Surrogate-model predictions

1. wurtzite GaN [P63mc], Si_Ga substitution paired with a Cr atom at an interstitial site: ML-predicted HSE06 E_B (neutral) 0.25 eV
2. rutile TiO2 [P42/mnm], substitutional Ta on the Ti sublattice paired with an O atom at an interstitial site: ML-predicted HSE06 binding energy for Ta_Ti(+1) + O_i(+1) → Ta_Ti–O_i(+2) -0.07 eV
3. theta-Al2O3, nearest-neighbour configuration of substitutional In on the Al site and C at a site normally held by Al: estimated HSE06 association energy for C_Al(-2) + In_Al(0) + 2 e⁻ → C_Al–In_Al(-4) 1.07 eV
4. bixbyite In2O3, Be_In-N_O complex: ML-HSE06 binding energy of the pair in charge state +1 2.08 eV
5. HfZrO4 [Pc], Mn substituting for Hf immediately neighbouring K on the Zr sublattice, an ordered alloy: ML-estimated HSE06 binding energy, neutral complex from neutral partners 1.03 eV
6. 4H-SiC, Al_Si-Cl_C pair: ML-HSE06 Fermi-level-dependent binding energy at the conduction band's bottom 0.58 eV
7. baddeleyite-type HfO2, nearest-neighbour pair of the H_i defect and Sn substituting for Hf: ML-estimated HSE06 E_B (neutral) 1.13 eV
8. wurtzite ZnO, complex of a N atom occupying an O site and substitutional Sn on the Zn sublattice: ML-HSE06 fixed-charge binding energy for N_O(-1) + Sn_Zn(+2) → N_O–Sn_Zn(+1) 1.81 eV
9. α-quartz SiO2, nearest-neighbor pair of a Sn atom occupying a Si site and Sc at a Si site: surrogate HSE06 neutral complex dissociation energy 0.2 eV
10. monoclinic ZrO2, vacancy of Zr next to a vacancy of Zr: ML-HSE06 charge-conserving binding energy for v_Zr(-4) + v_Zr(-4) → v_Zr–v_Zr(-8) -1.56 eV
11. diamond cubic Si [Fd-3m], nearest-neighbour pair of an extra Li atom between lattice sites and a single P atom replacing Si: ML-HSE06 energy released by the reaction P_Si(+1) + Li_i(+1) → P_Si–Li_i(+2) -0.55 eV
12. zinc-blende InP, arsenic in place of one indium atom paired with a Cl_P substitution: ML-predicted HSE06 binding energy of the pair in charge state +2 1.16 eV
13. zinc-blende ZnTe, nearest-neighbour pair of N occupying one Te site and the Sr_Zn substitutional defect: ML-estimated HSE06 pair binding energy at total charge -1 0.62 eV
14. cubic BN, substitutional Si on the B sublattice paired with an extra, interstitial Cr atom: ML-HSE06 complex binding energy for total charge 0 1.98 eV
15. wurtzite AlN, nitrogen-site carbon paired with vanadium in an interstitial position: estimated HSE06 binding energy (positive if they attract) (between neutral defects) 3.89 eV
16. C [Fd-3m], Al_C-Ga_C pair: ML-estimated HSE06 energy released by the reaction Al_C(-1) + Ga_C(-1) → Al_C–Ga_C(-2) -3.47 eV